Output of a DFT surrogate for real and hypothetical materials (not calculations)

When RbYMo2O8 (P-3m1) is calculated with ML-DFT-HSE06, the electronic permittivity is 2.73.
When Mg3Pb2B3O9Cl (C222_1, no. 20) is calculated with ML-DFT-r2SCAN, the estimated band gap is 4.22 eV.